Approximate values: calculated results with some random noise added.

For Zn in place of Ge or Si at the interface of Si on Si0.75Ge0.25(001) (1.66×10¹⁴ per cm²) (remark: the alloy is an ordered stand-in), we find the approximate HSE06 hybrid DFT E_seg (from bulk Si) to be about -0.41 eV.
Approximate r2SCAN meta-GGA puts the segregation energy per defect for a (20-21) grain boundary in ruthenium with oxygen replacing the host atom at the compressed site at about -0.9 eV.
Note on the complex formed by Zr-site Ga and Zr-site Ca (Ga_{Zr}–Ca_{Zr}) in monoclinic ZrO2 (remark: the host may rearrange around Ca_Zr–Ga_Zr(-1)): metastable charge-state transition level (2-/-) referenced to the VBM with approximate HSE06 hybrid DFT is about 1.58 eV.
The E_seg (from bulk Ge) obtained with approximate r2SCAN meta-GGA for the Ge/Si0.25Ge0.75(001) heterojunction with an interfacial Ge or Si atom replaced by Ga (1.59 × 10¹⁴ atoms per square centimeter) (remark: the alloy is an ordered stand-in) is 0.0 eV.
Next is Fe interstitial migration in HfSiO4 (I41/amd, tetragonal, zircon-type, 3+ charge state, unpaired electrons: 5), where approximate HSE06 hybrid DFT puts the barrier to migration in the [0 0 1] direction at 0.55 eV.
According to approximate r2SCAN+rVV10 with HSE06 band edges, the valence-band edge of Cu3TaS4 above that of Sb2Se3 for P-43m Cu3TaS4(110) on Pnma Sb2Se3(101) equals 0.2 eV.
For Ge on Y's site next to Si on Y's site in cubic Y2O3 (Ia-3), approximate HSE06 hybrid DFT gives the binding energy Eb (positive = bound) for neutral pair from neutral constituents as about 3.6 eV.
If approximate r2SCAN meta-GGA is used for Y solute in Al at 600 K, the resulting ΔG_seg at grain boundaries is about -0.9 eV.
The entry for the complex formed by P-site S and P-site S (S_{P}–S_{P}) in InP records the approximate HSE06 hybrid DFT binding energy Eb (positive = bound) for EF = Ev + Eg/2 as -0.24 eV.
For NbH2 deposited on Si(001) (remark: this method failed its lab check), the n-type Schottky barrier expected from approximate r2SCAN with HSE06 band edges is 0.27 eV.
The table lists the approximate HSE06 hybrid DFT migration energy along at least the [1 0 0] direction for In interstitial migration in BAs (F-43m, cubic, zinc-blende, 1+ charge state) (remark: In r2SCAN another form that isn't compact lies up to 0.4 eV below the one that the barrier counts from) as 2.1 eV.
In the case of the cubic MgS(100)/hexagonal BN(0001) interface, the valence-band edge of MgS above that of BN from approximate r2SCAN+rVV10 with HSE06 band edges is 0.75 eV.
Density functional theory with approximate r2SCAN meta-GGA puts the energy to transfer the dopant from the Si0.5Ge0.5 interior to the interface for substitutional P on Ge or Si sites at the Si0.5Ge0.5/Si(110) interface (0.6 × 10¹⁴ atoms per square centimeter) (remark: the alloy is an ordered stand-in) at -0.03 eV.
The approximate HSE06 hybrid DFT number for the E_seg (from bulk Si) of interstitial hydrogen at the interface of Si0.5Ge0.5 grown on (110)-oriented silicon (1.19 × 10¹⁴ atoms per square centimeter) (remark: the alloy is an ordered stand-in) is 0.06 eV.
Our approximate HSE06 hybrid DFT estimate of the binding energy Eb (positive = bound) for neutral pair from neutral constituents for the complex formed by N-site O and Al-site Hf (O_{N}–Hf_{Al}) in AlN is 1.1 eV.
The table lists the approximate r2SCAN with HSE06 band edges n-type Schottky barrier for LaPd5 deposited on AlGaN2(10-10) (remark: this method failed its lab check) as about 2.2 eV.
